ML estimates for real and hypothetical materials (not calculations)

Calculations on a film of Os(0001) on corundum-type Ga$_2$O$_3$(0001) with ML-r²SCAN+rVV10 with HSE06 band edges yield an n-type Schottky barrier height of 1.99 eV.
Calculations on a film of NiAl(110) on LiTaO$_3$(10$\bar{1}$0) with ML-r²SCAN+rVV10 with HSE06 band edges yield an n-type Schottky barrier height of 1.10 eV.